README: all listed values are machine-learned estimates of what the stated method would give and should not be cited as calculations or measurements. Some random noise has been added.

At the surrogate HSE level, the binding energy (positive means attraction) for neutral pair from neutral constituents for Br on N's site next to Co on B's site in BN (F-43m) is 1.8 eV.
Within surrogate r2SCAN+rVV10, the interfacial work of separation (both surfaces relaxed, impurity retained by the one that binds it more strongly) for the interface between Al(111) and Si3N4(10-10) (β-silicon nitride structure) containing 5.7e14 atoms/cm² of B (remark: this method failed its lab check) comes to 2.6 J/m².
Going by surrogate r²SCAN, the segregation energy (final minus initial energy as the dopant leaves the semiconductor interior for the best interface site) for interstitial Co where ZrSi meets Ge(110) (remark: an idealized interface) should be about -2.4 eV.
For an overlayer of Ca(111) on ScB2(10-11) (aluminium diboride type) with 1.00 ML of Cl at the buried interface (remark: not checked against measurements), the relaxed film-substrate work of separation at the surrogate r²SCAN level of theory is about 1.2 J/m².
The segregation energy (negative when the best interface site is more stable than a site inside the semiconductor) obtained with surrogate r²SCAN for a single O interstitial sitting between the Gd3Si5 film and the Ge(001) surface (remark: an idealized interface) is about -2.6 eV.
Surrogate HSE association energy for neutral pair from neutral constituents (energy released on pairing) for Ti on Si's site next to interstitial Pt in ZrSiO4 (I41/amd): 1.66 eV.
In surrogate r²SCAN, the segregation energy (dopant energy at the best interface site minus that inside the semiconductor) associated with Y on Si(110) with interstitial Ag at the interface (remark: an idealized interface) is about -3.3 eV.
Within surrogate r2SCAN+rVV10, the relaxed work of separation (impurity left on the energetically preferred surface) for Pt(111) on Ga2O3(100) (β-gallia structure) with C impurities at 1.1e15 cm⁻² trapped beneath the film (remark: this method failed a lab check: a work of adhesion's change between two substrates) comes to 0.5 J/m².
Turning to CoAl(110) deposited over 6.2 atoms/nm² of Cr on MoB2(01-12) (rhombohedral MoB2 type) (remark: this method has passed no lab check, and failed one on pairs that react), the surrogate r2SCAN+rVV10 relaxed work of adhesion amounts to about 4.51 J/m².
For a system consisting of a film of Fe(110) on Ni2B(101) (CuAl2 type) with S at 7.9 atoms per nm² at the interface (remark: this method has passed no lab check, and failed one on pairs that react), the surrogate r2SCAN+rVV10 work of separation is 2.1 J/m².
Applied to an extra Co atom between lattice sites attached to a vacancy decorated with three N on adjacent substitutional sites in diamond cubic Si (Fd-3m) (remark: all defects neutral), surrogate HSE gives the binding energy of the added interstitial as 1.0 eV.
The short answer is that the surrogate HSE binding energy E$_b$ (neutral defects, positive = bound) for H on O's site next to P on O's site in β-Ga2O3 (C2/m) is about -0.4 eV.
In surrogate HSE, the E_b for neutral defects (positive = bound) associated with the Pd_{Si}–Li_{i} pair in diamond cubic Si (Fd-3m) is about 1.5 eV.
The entry for Al(001)/MgO(001) (rock salt type) with 2.5e14 atoms/cm² of F between film and substrate (remark: this method failed a lab check: a work of adhesion's change between two substrates) records the surrogate r2SCAN+rVV10 work of separation after relaxation as about 0.5 J/m².
